Formula  Symmetry  Method  Result
Al2BC  Cmcm  ML-DFT-r2SCAN  Drude plasma frequency calculated with r2SCAN 4.60 eV
RaSnAs2  I4/mcm  ML-r2SCAN+rVV10  Drude plasma energy ħΩ_p 0.72 eV
rhombohedral Zr5S8  R-3m, rhombohedral  ML-DFT-r2SCAN  Drude plasma energy ħΩ_p 3.57 eV
tetragonal Ca2Ta5P3N2  I4/mmm, tetragonal  ML-DFT-r2SCAN  Drude plasma energy ħΩ_p 3.67 eV
rhombohedral Sc2AlV12Fe15  R3m, rhombohedral  ML-DFT-r2SCAN  Drude plasma energy ħΩ_p 2.32 eV
orthorhombic Mg5InSn6  Immm, orthorhombic  ML-DFT-r2SCAN  Drude plasma energy ħΩ_p 7.70 eV
orthorhombic CaCoSi4  Pmma, orthorhombic  ML-DFT-r2SCAN  Drude plasma energy ħΩ_p 3.61 eV
monoclinic Cu7Pt5  C2/m, monoclinic  ML-DFT-r2SCAN  Drude plasma energy ħΩ_p 5.01 eV